Note: every value here is a machine-learned estimate of the named method's result; none was calculated or measured. Some random noise has been added.

In the case of Rh (111) on Pt-terminated delafossite-structured PtCoO2 (0001) with 1/4 ML of Cl where the two meet (remark: this method has passed no lab check, and failed one on pairs that react), the relaxed interfacial work of separation from estimated r2SCAN+rVV10 is about 2.3 J m-2.
In the estimated hybrid DFT (HSE06) description of an adsorbed Mo atom and an adsorbed Cr atom on neighbouring sites in 1L MoTe2, the neutral binding energy (referenced to the two isolated neutral defects, positive if pairing is favoured) is -0.29 eV.
Checked the estimated hybrid DFT (HSE06) interstitial binding energy (relative to the existing neutral cluster and a distant neutral interstitial, positive if bound) for one B atom in an interstitial position trapped by the In4V cluster in diamond cubic silicon (Fd3̄m) and got 1.42 eV.
The value we adopt for the estimated hybrid DFT (HSE06) attachment energy (one extra neutral interstitial joining a neutral cluster, positive if bound) of the dopant-decorated vacancy SbV in diamond cubic Si (Fd-3m, cubic) after capturing interstitial Pd is 3.45 eV.
Estimated dopant segregation energy (best interface site relative to the semiconductor interior, negative if the interface is preferred) for the Co_i defect at the junction of ZrGe and Si (111) (remark: an idealized interface) (estimated DFT (r2SCAN)): -2.1 eV.
